At the ML-DFT (r2SCAN) level, niobium in gold at 550 K shows a segregation free energy at grain boundaries (ΔF_seg) of -0.20 eV.

According to ML-DFT (r2SCAN), Ba4Zn2Ga [R-3m] has a formation energy per atom of -0.19 eV/atom.

According to an ML model of a dielectric-dependent hybrid + SOC, β-AlGaO3/β-Al0.75Ga1.25O3 on β-In0.5Ga1.5O3(−201) (remark: this method failed a lab check) has a CBO (β-Al0.75Ga1.25O3 − β-AlGaO3) of -0.23 eV.

At the ML-r²SCAN+U level, Cu8Fe2O5(AsO4)4 [C2] (remark: without LO-TO splitting) shows a highest phonon wavenumber at q = 0 (without LO–TO splitting) of 859 1/cm.